Estimates, from a fitted model

# ML-estimated lattice parameter a [Angstrom]
Mn5Si0.89B2P0.11 (I4/mcm) = 5.644
K₂.₇₆Na₀.₂₄InSi₂O₇ (P6₃/mcm) = 8.67
MgZn₂Sn₂ (I4/mmm) = 4.752
SrCa₂ (Fd3̄m) = 8.46
Ca₆RhN₅ (P6₃/mcm) = 7.16
BaAlCo4 (P6/mmm) = 5.543
Cs₂Cr₃Ge₁₂O₁₈ (P6/mmm) = 7.54
CoRuMnSn (F4̄3m) = 6.252
HoSbO (P4/nmm) = 3.836
Tb₂Mg₂GeO₇ (P4̄2₁m) = 7.71
Mn₃Ga₀.₆Cu₀.₄N₀.₉₁ (Pm3̄m) = 4.027
Nd5Ga3 (I4/mcm) = 8.37
TaFeMn2 (Fm-3m) = 5.912
La₀.₅₅Sr₀.₄₅CoO₃ (R3̄c) = 4.538
Ca3SnS (Pm-3m) = 5.119
La₇Co₆.₆Ge₁.₄In₆ (P6/m) = 8.53
La₂Hf₀.₀₆Zr₁.₉₄O₇ (Fd3̄m) = 11.23
Co₃GeCrOSe (R3̄m) = 5.000
LaPt0.57Ge3.43 (P4/nmm) = 4.551
Mg₀.₄Mn₀.₆ (P6₃/mmc) = 5.378
Rb2RuCl6 (Fm-3m) = 10.10
Pr₂.₉Fe₀.₁GaN₀.₉₂₄O₀.₁₄ (Pm3̄m) = 5.110
Sm0.51CaY0.49O3 (P63cm) = 7.57
Hf₀.₉₄Cd₀.₀₆O₂ (P4₂/nmc) = 4.296
Cu₀.₇₈Ga₀.₂₂ (Fm3̄m) = 6.36
Sr2YCrO6 (Fm-3m) = 7.50
DyP₂Ru₂ (I4/mmm) = 3.942
RbBaCO₃F (P6̄m2) = 5.503
MgLa₂HgS₅ (I4/mcm) = 8.62
K₀.₅₂Cs₀.₄₈Cl (Fm3̄m) = 6.82
TiGaSbO₆ (P4₂nm) = 4.638
SrMnCrF₆ (Fd3̄m) = 7.45